Machine-learning estimates, not calculations

* Ti2C(110) (Fd-3m) on Ca2AsI(10-14) (R-3m): ML-r2SCAN+rVV10 (remark: this method failed a lab check: work of separation) work of separation 1.4 J/m²
* K3OI(100) (Pm-3m) on BN(100) (F-43m): ML-r2SCAN+rVV10 work of separation 3.12 J/m²
* Pbcn MgTe2O5(001) on Pca21 HfO2(110): ML-r2SCAN+rVV10 work of separation 0.99 J/m²
* Au(111) (Fm-3m) on AlGaAs2(112) (P-4m2) [zincblende (110)]: ML-r2SCAN+rVV10 (remark: this method failed a lab check: work of separation) work of separation 1.19 J/m²
* Rh2P(100) (Fm-3m) on TaC(100) (Fm-3m): ML-r2SCAN+rVV10 work of separation 3.76 J/m²
* YMg(111) (Pm-3m) on LiBr(100) (Fm-3m): ML-r2SCAN+rVV10 (remark: this method failed a lab check: work of separation) work of separation 0.47 J/m²
* Pm-3m TiRu(111) on Pm-3m ScAl3(111): ML-r2SCAN+rVV10 work of separation 4 J/m²
* NiAl(111) (Pm-3m) on NaLuS2(0001) (R-3m): ML-r2SCAN+rVV10 (remark: this method failed a lab check: work of separation) work of separation 1.17 J/m²
* TiB2(10-12) (P6/mmm) on Ti(0001) (P6_3/mmc): ML-r2SCAN+rVV10 work of separation 5.51 J/m²
* Ti2AlN(10-10) (P6_3/mmc) on Hf(10-10) (P6_3/mmc): ML-r2SCAN+rVV10 work of separation 2.8 J/m²
* Tm(0001) (P6_3/mmc) on Li(100) (Im-3m): ML-r2SCAN+rVV10 work of separation 1.44 J/m²
* BaTiO3(010) (Amm2) on CsICl2(01-12) (R-3m): ML-r2SCAN+rVV10 work of separation 0.47 J/m²
* Ir3Si(101) (I4/mcm) on ZnO(10-10) (P6_3mc): ML-r2SCAN+rVV10 (remark: this method failed a lab check: work of separation) work of separation 1.97 J/m²
* MoSi2(001) (I4/mmm) on LaCuOSe(101) (P4/nmm): ML-r2SCAN+rVV10 (remark: this method failed a lab check: work of separation) work of separation 1.4 J/m²
* MoC(11-20) (P-6m2) on LaOBr(001) (P4/nmm): ML-r2SCAN+rVV10 (remark: this method failed a lab check: work of separation) work of separation 0.49 J/m²
* P63/mmc Ti3AlC2(0001) on R-3m B6O(01-12): ML-r2SCAN+rVV10 (remark: this method failed a lab check: work of separation) work of separation 4.44 J/m²
* Hf2Si(101) (I4/mcm) on ZnS(100) (F-43m): ML-r2SCAN+rVV10 (remark: this method failed a lab check: work of separation) work of separation 2.28 J/m²
* MgMoN2(10-10) (P6_3/mmc) on NaAlF4(010) (Cmcm): ML-r2SCAN+rVV10 work of separation 0.35 J/m²
* IrO2(110) (P4_2/mnm) on CdTe(100) (F-43m): ML-r2SCAN+rVV10 (remark: this method failed a lab check: work of separation) work of separation 1.34 J/m²
* Ir(100) (Fm-3m) on WC(10-11) (P-6m2): ML-r2SCAN+rVV10 work of separation 6.05 J/m²
* CuCl(111)A (F-43m) on Bi2O2Se(101) (I4/mmm): ML-r2SCAN+rVV10 work of separation 0.42 J/m²
* CuI(10-10) (P6_3mc) on K2SnCl6(111) (Fm-3m): ML-r2SCAN+rVV10 work of separation 0.2 J/m²
* LaPt2(111) (Fd-3m) on Ba2MgWO6(111) (Fm-3m): ML-r2SCAN+rVV10 (remark: this method failed a lab check: work of separation) work of separation 2.72 J/m²
* PtSn(10-10) (P6_3/mmc) on CaCd2P2(10-11) (P-3m1): ML-r2SCAN+rVV10 (remark: this method failed a lab check: work of separation) work of separation 1 J/m²
* InSe(0001) (P6_3/mmc) on K2Pt(111) (Fm-3m): ML-r2SCAN+rVV10 work of separation 0.3 J/m²
* In(001) (I4/mmm) on AlInN2(010) (Pmc2_1) [wurtzite (10-10)]: ML-r2SCAN+rVV10 (remark: this method failed a lab check: work of separation) work of separation 1.62 J/m²
* La(111) (Fm-3m) on Sb(0001) (R-3m): ML-r2SCAN+rVV10 work of separation 1.39 J/m²
* NdSF(001) (P4/nmm) on Cu2CdSiTe4(001) (I-42m): ML-r2SCAN+rVV10 work of separation 0.44 J/m²
* MoO2(100) covered by In(101): ML-r2SCAN+rVV10 (remark: this method has passed no lab check, and failed one on pairs that react) work of separation 0.84 J/m²
* PtCoO2(11-20) (R-3m) on Ca2Ge(100) (Pnma): ML-r2SCAN+rVV10 (remark: this method failed a lab check: work of separation) work of separation 2.51 J/m²
* CaAg(001) (Cmcm) on CuAl2(101) (I4/mcm): ML-r2SCAN+rVV10 work of separation 1.94 J/m²
* HoHg(100) (Pm-3m) on Pd4S(001) (P-42_1c): ML-r2SCAN+rVV10 work of separation 4.4 J/m²